# Learned estimates of DFT results (not calculations)

ML-DFT-r2SCAN predicts that Y₃Ge₉B₃₆C (No. 160) has a static dielectric constant of 12.0.
ML-r2SCAN and r2SCAN+rVV10 predicts that Hg₃LaSe₄Cl (No. 186) has a static dielectric constant of 16.8.
ML-DFT-r2SCAN gives Cd4BeO5 (I41/amd) a static dielectric constant of 16.8.
ML-DFT-r2SCAN gives Mg₆AsPN₂ (No. 31) a static dielectric constant of 21.7.
ML-r2SCAN+U and HSE06 predicts that BeMnF₆ (No. 148) has a static dielectric constant of 5.39.
ML-r2SCAN+U predicts that BaWO₄ (No. 88) has a static dielectric constant of 8.8.
ML-DFT-r2SCAN gives Sn₂TiO(SeO₃)₂BrF (No. 4) a static dielectric constant of 28.0.
ML-DFT-r2SCAN predicts that Al₂N₃H₃ (No. 36) has a static dielectric constant of 6.27.
ML-DFT-r2SCAN gives Pb₅Au₂O₈ (No. 139) a static dielectric constant of 19.2.
ML-r2SCAN and r2SCAN+rVV10 gives Sr2ZnSbP (P21/m) a static dielectric constant of 16.3.
ML-DFT-r2SCAN gives RaMo2TeS9 (P21) a static dielectric constant of 11.8.
ML-DFT-r2SCAN predicts that SbMnO4F (C2/m) has a static dielectric constant of 15.2.
ML-r2SCAN and r2SCAN+rVV10 predicts that Y₃ScS₆ (No. 148) has a static dielectric constant of 13.0.
ML-r2SCAN+U and HSE06 gives MnLa₂TeO₆ (No. 14) a static dielectric constant of 23.3.
ML-DFT-r2SCAN gives Li₃Ti₃ZnIO₁₁ (No. 1) a static dielectric constant of 25.2.
ML-DFT-r2SCAN gives TbBi₂O₄Cl (No. 123) a static dielectric constant of 24.6.